Machine-learning estimates, not calculations

| crystal | space group | case | functional | migration barrier [eV] |
|---|---|---|---|---|
| GaP | F-43m | La migration by the interstitial mechanism, zinc-blende, charge +3 | ML-r²SCAN | 1.47 |
| bixbyite Y2O3 | - | Cl diffusing interstitially, +3 charge state | estimated HSE06 | 2.05 |